Estimates for ideal, clean interfaces

{"compound": "cubic TiN(100)/hexagonal NbSe2(0001)", "method": "ML-predicted r2SCAN+rVV10", "work of separation per unit area [J m-2]": 1.45}
{"compound": "CaCu5-type YCo5(10-10)/bcc V(100)", "method": "ML-predicted r2SCAN+rVV10", "work of separation per unit area [J m-2]": 5.29}
{"compound": "MAX-phase Ti2GaN(0001)/hexagonal Nb2GaC(0001)", "method": "ML-predicted r2SCAN+rVV10", "work of separation per unit area [J m-2]": 5.41}
{"compound": "tetragonal ZrO2(001)/tetragonal PbClF(001)", "method": "ML-predicted r2SCAN+rVV10", "work of separation per unit area [J m-2]": 0.34}
{"compound": "I4/mcm W5Si3(110) on Pm-3n Mo3Ga(110)", "method": "ML-predicted r2SCAN+rVV10", "work of separation per unit area [J m-2]": 5.3}
{"compound": "trigonal SrZn2P2(10-11)/δ-UO3(110)", "method": "ML-predicted r2SCAN+rVV10", "work of separation per unit area [J m-2]": 0.97}
{"compound": "cubic LaH2(111)/tetragonal Hf2Ge(112)", "method": "ML-predicted r2SCAN+rVV10", "work of separation per unit area [J m-2]": 2}
{"compound": "SiC(100) (F-43m)/orthorhombic PbZrO3(001)", "method": "ML-predicted r2SCAN+rVV10", "work of separation per unit area [J m-2]": 3.38}
{"compound": "P-3m1 Co2AlSi2(11-20) on Fm-3m CeO2(110)", "method": "ML-predicted r2SCAN+rVV10", "remark": "this method failed a lab check: work of separation", "work of separation per unit area [J m-2]": 1.68}
{"compound": "Ni(001) bonded to InTaO4(010)", "method": "ML-predicted r2SCAN+rVV10", "remark": "this method failed a lab check: a work of adhesion's change between two substrates", "interface separation energy [J m-2]": 1.94}
{"compound": "α-Th(100)/L12 VIr3(100)", "method": "ML-predicted r2SCAN+rVV10", "work of separation per unit area [J m-2]": 4.48}
{"compound": "hcp Er(10-10)/rhombohedral Ba2NF(01-12)", "method": "ML-predicted r2SCAN+rVV10", "remark": "this method failed a lab check: work of separation", "work of separation per unit area [J m-2]": 1.08}
{"compound": "orthorhombic NiGe(011)/hexagonal NiSb(0001)", "method": "ML-predicted r2SCAN+rVV10", "work of separation per unit area [J m-2]": 2.91}
{"compound": "anti-ThCr2Si2-type Gd2BiO2(001)/cubic CdF2(111)", "method": "ML-predicted r2SCAN+rVV10", "remark": "this method failed a lab check: work of separation", "work of separation per unit area [J m-2]": 2.74}
{"compound": "rhombohedral Bi(01-12)/cubic YPd3(110)", "method": "ML-predicted r2SCAN+rVV10", "work of separation per unit area [J m-2]": 2.27}
{"compound": "Fm-3m MgS(100) on Pm-3m SrMnO3(100)", "method": "ML-predicted r2SCAN+rVV10", "work of separation per unit area [J m-2]": 1.88}
{"compound": "Pm-3m Sr3SnO(110) on P6/mmm VB2(10-12)", "method": "ML-predicted r2SCAN+rVV10", "work of separation per unit area [J m-2]": 1.65}
{"compound": "orthorhombic Ni3B(001)/rhombohedral MgCN2(01-12)", "method": "ML-predicted r2SCAN+rVV10", "remark": "this method failed a lab check: work of separation", "work of separation per unit area [J m-2]": 1.37}
{"compound": "cubic ScAs(100)/rhombohedral Zr3O(10-11)", "method": "ML-predicted r2SCAN+rVV10", "work of separation per unit area [J m-2]": 2.09}
{"compound": "rutile IrO2(100)/hexagonal Pd2Si(10-10)", "method": "ML-predicted r2SCAN+rVV10", "work of separation per unit area [J m-2]": 2.84}
{"compound": "Fm-3m AcH2(111) on Pm-3m CoGa(110)", "method": "ML-predicted r2SCAN+rVV10", "work of separation per unit area [J m-2]": 1.9}
{"compound": "P63/mmc Hf(0001) on R-3m MgCN2(01-12)", "method": "ML-predicted r2SCAN+rVV10", "remark": "this method failed a lab check: work of separation", "work of separation per unit area [J m-2]": 1.15}
{"compound": "hexagonal Ta4AlC3(0001)/rhombohedral LaCuO3(11-20)", "method": "ML-predicted r2SCAN+rVV10", "work of separation per unit area [J m-2]": 5.35}
{"compound": "triclinic HfZrO4(001) [baddeleyite (001)]/perovskite GdGaO3(100)", "method": "ML-predicted r2SCAN+rVV10", "work of separation per unit area [J m-2]": 2.29}
{"compound": "tetragonal Hf2Ge(112)/cubic HoTl(110)", "method": "ML-predicted r2SCAN+rVV10", "work of separation per unit area [J m-2]": 2.71}
{"compound": "cubic NbO(100)/hexagonal WN(0001)", "method": "ML-predicted r2SCAN+rVV10", "work of separation per unit area [J m-2]": 5.34}
{"compound": "hexagonal CdSe(10-10)/cubic SrZrO3(100)", "method": "ML-predicted r2SCAN+rVV10", "work of separation per unit area [J m-2]": 0.8}
{"compound": "D03 LaMg3(100)/tetragonal Ca4Sb2O(001)", "method": "ML-predicted r2SCAN+rVV10", "remark": "this method failed a lab check: work of separation", "work of separation per unit area [J m-2]": 0.81}
{"compound": "R-3m Ti5Al2C3(0001) on P63/mmc Nb2AlC(0001)", "method": "ML-predicted r2SCAN+rVV10", "work of separation per unit area [J m-2]": 5.1}
{"compound": "B2 HoRh(111)/orthorhombic Sr3Sn2O7(100)", "method": "ML-predicted r2SCAN+rVV10", "remark": "this method failed a lab check: work of separation", "work of separation per unit area [J m-2]": 1.58}
{"compound": "cubic CoCr2O4(100)/rhombohedral CuGaO2(01-12)", "method": "ML-predicted r2SCAN+rVV10", "work of separation per unit area [J m-2]": 1.8}
{"compound": "V(110) bonded to CoSi(001)", "method": "ML-predicted r2SCAN+rVV10", "remark": "this method has passed no lab check, and failed one on pairs that react", "interface separation energy [J m-2]": 4.96}